Properties predicted by machine learning for materials that may not exist (not first-principles results):

ML-HSE06 on a learned potential's paths run on Cd2TiO4 (space group P21/c, no. 14), cadmium vacancy (V_Cd) diffusion, ion charge: 2, path: the easiest finished: migration barrier E_m = 0.84 eV
ML-r2SCAN on a learned potential's paths run on Zr5CBi3 (space group P63/mcm, no. 193), zirconium vacancy (V_Zr) diffusion, path: the easiest finished: migration barrier E_m = 2.15 eV
ML-r2SCAN on a learned potential's paths run on Pd13S3 (space group Fd-3m, no. 227), sulfur vacancy (V_S) diffusion, path: the easiest finished: migration barrier E_m = 1.36 eV
ML-r2SCAN+rVV10 on a learned potential's paths run on Ga2Se3 (space group P61, no. 169), interstitial selenium (Se_i) diffusion, path: the easiest finished: migration barrier E_m = 0.34 eV
ML-r2SCAN on a learned potential's paths run on Ta7Ru6Sc8 (space group P6/m, no. 175), interstitial scandium (Sc_i) diffusion, path: the easiest finished: migration barrier E_m = 0.70 eV
ML-HSE06 on a learned potential's paths run on MgBe3S4 (space group P-43m, no. 215), interstitial magnesium (Mg_i) diffusion, ion charge: 2, path: the easiest finished: migration barrier E_m = 0.69 eV
ML-r2SCAN on a learned potential's paths run on NaNb3Al3Ni3Sn2 (space group C2/m, no. 12), interstitial aluminum (Al_i) diffusion, ion charge: 2, path: the easiest finished: migration barrier E_m = 0.94 eV
ML-HSE06 on a learned potential's paths run on ScTiSbO6 (space group P21/c, no. 14), scandium vacancy (V_Sc) diffusion, ion charge: 2, path: the easiest finished: migration barrier E_m = 2.55 eV
ML-r2SCAN+rVV10 on a learned potential's paths run on Na3NpSn2Se6 (space group C2/m, no. 12), interstitial sodium (Na_i) diffusion, path: the easiest finished: migration barrier E_m = 0.31 eV
ML-HSE06 on a learned potential's paths run on HfC3O8 (space group P-1, no. 2), oxygen vacancy (V_O) diffusion, ion charge: -2, path: the easiest finished: migration barrier E_m = 0.90 eV
ML-HSE06 on a learned potential's paths run on NpAl2Tl3CuS7 (space group Amm2), Cu migration by the interstitial mechanism, charge: 1, path: the easiest finished: migration barrier E_m = 0.26 eV
ML-r2SCAN on a learned potential's paths run on ZrPt2 (space group Fd-3m, no. 227), interstitial platinum (Pt_i) diffusion, path: the easiest finished: migration barrier E_m = 0.92 eV
ML-r2SCAN on a learned potential's paths run on Ca7Bi3N2 (space group I4/mmm, no. 139), interstitial nitrogen (N_i) diffusion, path: the easiest finished: migration barrier E_m = 0.95 eV
ML-r2SCAN+rVV10 on a learned potential's paths run on Al7InGaSb9 (space group F-43m, no. 216), antimony vacancy (V_Sb) diffusion, ion charge: -3, path: the easiest finished: migration barrier E_m = 2.02 eV
ML-HSE06 on a learned potential's paths run on Y2Hf2O7 (space group Fd-3m), O migration by the vacancy mechanism, charge: -2, path: the easiest finished: migration barrier E_m = 0.66 eV
ML-HSE06 on a learned potential's paths run on Ca2ZnSb2 (space group Ibam, no. 72), interstitial zinc (Zn_i) diffusion, ion charge: 2, path: the easiest finished: migration barrier E_m = 0.63 eV
ML-HSE06 on a learned potential's paths run on Ga2TeSiS4 (space group Pmn21, no. 31), interstitial gallium (Ga_i) diffusion, ion charge: 1, path: the easiest finished: migration barrier E_m = 0.74 eV
ML-r2SCAN on a learned potential's paths run on Y4Ru2Pt (space group R-3m, no. 166), platinum vacancy (V_Pt) diffusion, path: the easiest finished: migration barrier E_m = 2.32 eV
ML-HSE06 on a learned potential's paths run on Sr5Ge8O21 (space group C2/c, no. 15), strontium vacancy (V_Sr) diffusion, ion charge: 2, path: the easiest finished: migration barrier E_m = 1.61 eV
ML-HSE06 on a learned potential's paths run on BaGeSi3O9 (space group P-6c2, no. 188), interstitial barium (Ba_i) diffusion, ion charge: 2, path: the easiest finished: migration barrier E_m = 3.02 eV
ML-r2SCAN on a learned potential's paths run on CoBe2Si (space group I-4m2), Si migration by the vacancy mechanism, path: the easiest finished: migration barrier E_m = 1.30 eV
ML-r2SCAN on a learned potential's paths run on Ba2Mn2P2N (space group C2/m, no. 12), interstitial nitrogen (N_i) diffusion, path: the easiest finished: migration barrier E_m = 0.98 eV
ML-HSE06 on a learned potential's paths run on SrSe (space group Fm-3m), Sr migration by the vacancy mechanism, charge: 2, path: the easiest finished: migration barrier E_m = 1.80 eV
ML-r2SCAN on a learned potential's paths run on SrGeO2S (space group Cmcm), O migration by the vacancy mechanism, charge: -2, path: the easiest finished: migration barrier E_m = 0.63 eV